# Values estimated by a neural network for known or invented materials (not simulated directly)

ML-r²SCAN run on amorphous Si87Ta8Y5 oxynitride with 25% N (remark: a learned potential made the glass) finished: formation energy E_f = -2.39 eV atom⁻¹
ML-r²SCAN+D3 run on amorphous Ge14Se86 (remark: a learned potential made the glass) finished: formation energy E_f = -0.03 eV atom⁻¹
ML-r²SCAN run on amorphous Si93Y7 oxide (remark: a learned potential made the glass) finished: formation energy E_f = -2.97 eV atom⁻¹
ML-r²SCAN run on amorphous Sc60Si40 oxide (remark: a learned potential made the glass) finished: formation energy E_f = -3.34 eV atom⁻¹
ML-r²SCAN run on amorphous Se oxynitride with 35% N (remark: a learned potential made the glass) finished: formation energy E_f = -1.00 eV atom⁻¹
ML-r²SCAN run on amorphous Si47La35Y18 oxynitride with 36% N (remark: a learned potential made the glass) finished: formation energy E_f = -2.67 eV atom⁻¹
ML-r²SCAN+D3 run on amorphous Ga5Ge18S34Si26Te17 (remark: a learned potential made the glass) finished: formation energy E_f = -0.23 eV atom⁻¹
ML-r²SCAN run on amorphous Ta0.53Ga0.47OxNy (N/(N+O) = 0.23) (remark: a learned potential made the glass) finished: formation energy E_f = -2.21 eV atom⁻¹
ML-r²SCAN run on amorphous Si66Sr20Al14 oxynitride with 10% N (remark: a learned potential made the glass) finished: formation energy E_f = -2.83 eV atom⁻¹
ML-r²SCAN run on amorphous In43Y32Au25 oxynitride with 15% N (remark: a learned potential made the glass) finished: formation energy E_f = -2.04 eV atom⁻¹
ML-r²SCAN run on amorphous Ta0.54Si0.35Sc0.11OxNy (N/(N+O) = 0.36) (remark: a learned potential made the glass) finished: formation energy E_f = -2.24 eV atom⁻¹
ML-r²SCAN run on amorphous Y50Ga47Ti3 oxide (remark: a learned potential made the glass) finished: formation energy E_f = -2.99 eV atom⁻¹